At the ML-r2SCAN+rVV10 level, AlPt2Se5Cl in #59 shows a predicted direct gap Eg^dir of 1.0 eV.

At the ML-HSE06+D3 level, KCrUO9N in #14 shows a predicted direct gap Eg^dir of 4.0 eV.

At the ML-r2SCAN+rVV10 level, Rb2CeYS4 in P2/m shows a predicted direct gap Eg^dir of 0.7 eV.

At the ML-r²SCAN level, Bi6CdMgO11 in #9 shows a predicted direct gap Eg^dir of 2.4 eV.

At the ML-HSE06 level, Al3YSe6 in #146 shows a predicted direct gap Eg^dir of 2.4 eV.

According to ML-r²SCAN, URb4O5 in #9 has a predicted direct gap Eg^dir of 2.4 eV.

At the ML-HSE06 level, BaAlF5 in P212121 shows a predicted direct gap Eg^dir of 9.5 eV.

At the ML-r²SCAN level, TiGeNOF9 in #198 shows a predicted direct gap Eg^dir of 3.7 eV.

At the ML-r²SCAN level, LuKPo2 in #166 shows a predicted direct gap Eg^dir of 1.9 eV.

At the ML-HSE06 level, CuZnAl2LiTe5 in #20 shows a predicted direct gap Eg^dir of 2.4 eV.

According to ML-r2SCAN+rVV10, P3H11C3N3 in #8 has a predicted direct gap Eg^dir of 4.1 eV.

According to ML-r2SCAN+U+rVV10, PaH2Cl3 in P63/mmc has a predicted direct gap Eg^dir of 1.8 eV.